Predictions of a model fitted to DFT for materials that may not exist (not first-principles results).

Within ML-DFT-r2SCAN, FeCo12Ga3 (#123) is found to have a resistivity times mean free path along best axis of 10.4 ×10⁻¹⁶ Ω m². La2Ir4Al3Sb (#115) was studied in ML-DFT-r2SCAN, where its resistivity times mean free path along best axis equals 15.0 ×10⁻¹⁶ Ω m². Within ML-DFT-r2SCAN, La2Fe5Si4 (#69) is found to have a resistivity times mean free path along best axis of 31.0 ×10⁻¹⁶ Ω m². CsNiSr2S4 (#63) was studied in ML-DFT-r2SCAN, where its resistivity times mean free path along best axis equals 62.3 ×10⁻¹⁶ Ω m². Within ML-DFT-r2SCAN, Mg5AuSn2 (#140) is found to have a resistivity times mean free path along best axis of 16.5 ×10⁻¹⁶ Ω m². Within ML-r²SCAN+rVV10, BiSbF (#8) is found to have a resistivity times mean free path along best axis of 112 ×10⁻¹⁶ Ω m². AuRuRhGa (R3m) was studied in ML-DFT-r2SCAN, where its resistivity times mean free path along best axis equals 9.3 ×10⁻¹⁶ Ω m². Ti6NS2 (#12) was studied in ML-DFT-r2SCAN, where its resistivity times mean free path along best axis equals 13.3 ×10⁻¹⁶ Ω m². Within ML-DFT-r2SCAN, Ca4ZrNi5Ge2S3 (#187) is found to have a resistivity times mean free path along best axis of 13.2 ×10⁻¹⁶ Ω m². Within ML-DFT-r2SCAN, Y2WPd3Ga4 (P-4m2) is found to have a resistivity times mean free path along best axis of 12.6 ×10⁻¹⁶ Ω m². Within ML-r²SCAN+U, MnAsO2 (#2) is found to have a resistivity times mean free path along best axis of 11.6 ×10⁻¹⁶ Ω m². Within ML-DFT-r2SCAN, Hf3Ni5Si (Imma) is found to have a resistivity times mean free path along best axis of 12.3 ×10⁻¹⁶ Ω m². Within ML-r²SCAN+rVV10, RhVMg4 (#10) is found to have a resistivity times mean free path along best axis of 20.4 ×10⁻¹⁶ Ω m². CaCoAu2Ga2 (#187) was studied in ML-DFT-r2SCAN, where its resistivity times mean free path along best axis equals 16.2 ×10⁻¹⁶ Ω m². YPtAl (R-3m) was studied in ML-DFT-r2SCAN, where its resistivity times mean free path along best axis equals 12.5 ×10⁻¹⁶ Ω m². NiMnRaS4 (#74) was studied in ML-DFT-r2SCAN, where its resistivity times mean free path along best axis equals 51.3 ×10⁻¹⁶ Ω m².